Machine-learning estimates, not calculations

Crystal, Theory, Remark, Result
Pm-3m RuAl(110) on Fm-3m Co(100), ML-r²SCAN+rVV10, -, work of separation per unit area 4.57 J/m²
Cmcm NiB(110) on P3121 IrGe4(0001), ML-r²SCAN+rVV10, -, work of separation per unit area 2.55 J/m²
ScAl3N4(010) [wurtzite (11-20)] on a Zn2PN3(100) substrate, ML-r²SCAN+rVV10, -, work of separation per unit area 3.73 J/m²
Na(100) on a Ti2GaN(0001) substrate, ML-r²SCAN+rVV10, -, work of separation per unit area 1.44 J/m²
P6/mmm ZrB2(11-20) on R-3m RbHoS2(0001), ML-r²SCAN+rVV10, this method failed a lab check: work of separation, work of separation per unit area 0.36 J/m²
Pd(001) on TaN(10−10) (tungsten carbide structure), ML-r²SCAN+rVV10, "this method has passed no lab check, and failed one on pairs that react", interface separation energy 2.45 J/m²
CoPt(100) on a ScB12(110) substrate, ML-r²SCAN+rVV10, -, work of separation per unit area 4.77 J/m²
I4/mmm La2BiO2(101) on I4/mmm WSi2(001), ML-r²SCAN+rVV10, -, work of separation per unit area 1.66 J/m²